ML estimates for known or invented materials:

compound	theory	remark	mass density (ρ) [g/cc]
amorphous Zn0.43Sn0.4Ga0.17Ox	ML-r2SCAN+rVV10	a learned potential made the glass	6.08
amorphous Hf60Al22Si18 oxide	ML-r2SCAN+rVV10	a learned potential made the glass	7.03
amorphous Bi52Zr34Ca14 oxide	ML-r2SCAN+rVV10	a learned potential made the glass	6.85
amorphous Ag–Ge–Sb–Se (6 at.% Ag, 3 at.% Ge, 3 at.% Sb and 88 at.% Se)	ML-r2SCAN+rVV10	a learned potential made the glass	4.68
amorphous In31W31La20Zn18 oxide	ML-r2SCAN+rVV10	a learned potential made the glass	6.61
amorphous Y0.44Ta0.39Ba0.17Ox	ML-r2SCAN+rVV10	a learned potential made the glass	6.49
amorphous Na0.47W0.3Al0.23Ox	ML-r2SCAN+rVV10	a learned potential made the glass	4.19
amorphous Sn84Ir13Si3 oxide	ML-r2SCAN+rVV10	a learned potential made the glass	6.60
amorphous P–Te–Se (9 at.% P, 30 at.% Te and 61 at.% Se)	ML-r2SCAN+rVV10	a learned potential made the glass	4.66
amorphous Au57Hf43 oxide	ML-r2SCAN+rVV10	a learned potential made the glass	9.39
amorphous Ta0.56Sn0.44Ox	ML-r2SCAN+rVV10	a learned potential made the glass	7.24
amorphous Si-B-O-N (cation ratio Si:B = 85:15, N/(N+O) = 0.83)	ML-r2SCAN+rVV10	a learned potential made the glass	2.88